| Formula | Space group | Functional | Estimated band gap [eV] |
|---|---|---|---|
| RaCa7W8O32 | P-4 | ML-G0W0 with spin-orbit coupling | 6.4 |
| Zr2O3Te | Pcca | ML-HSE06 hybrid DFT | 1.6 |
| Ir3MgSc3S8 | R-3m | ML-HSE06 hybrid DFT | 0.3 |
| Cs3TlCl6 | P21/c | ML-HSE06 hybrid DFT | 3.8 |